amorphous Hf–Al–La–O (27.6 at.% Hf, 4.8 at.% Al, 2.1 at.% La and 65.5 at.% O) | ML-r2SCAN with HSE06's shift (remark: a learned potential made the glass; this method failed a lab check) | n at 633 nm: 2.043
amorphous Zr–W–O (22 at.% Zr, 8.5 at.% W and 69.5 at.% O) | ML-r2SCAN with HSE06's shift (remark: a learned potential made the glass; this method failed a lab check) | n at 633 nm: 2.122
amorphous Ti–La–Bi–O (22.7 at.% Ti, 7.1 at.% La, 5.7 at.% Bi and 64.5 at.% O) | ML-r2SCAN with HSE06's shift (remark: a learned potential made the glass; this method failed a lab check) | n at 633 nm: 2.333
amorphous Al–Y–Mg–P–O (26.8 at.% Al, 7.1 at.% Y, 2.8 at.% Mg, 2.8 at.% P and 60.6 at.% O) | ML-r2SCAN with HSE06's shift (remark: a learned potential made the glass; this method failed a lab check) | n at 633 nm: 1.716
amorphous La–Hf–O–N (28.1 at.% La, 13.2 at.% Hf, 38.7 at.% O and 19.9 at.% N) | ML-r2SCAN with HSE06's shift (remark: a learned potential made the glass; this method failed a lab check) | n at 633 nm: 2.312
amorphous Sb59Y22Hf19 oxide | ML-r2SCAN with HSE06's shift (remark: a learned potential made the glass; this method failed a lab check) | n at 633 nm: 2.033
amorphous Zn–In–Al–O (27.8 at.% Zn, 10.5 at.% In, 7.3 at.% Al and 54.4 at.% O) | ML-r2SCAN with HSE06's shift (remark: a learned potential made the glass; this method failed a lab check) | n at 633 nm: 2.004
amorphous Si–B–P–Al–O (19.3 at.% Si, 7.6 at.% B, 4.1 at.% P, 3.4 at.% Al and 65.5 at.% O) | ML-r2SCAN with HSE06's shift (remark: a learned potential made the glass; this method failed a lab check) | n at 633 nm: 1.470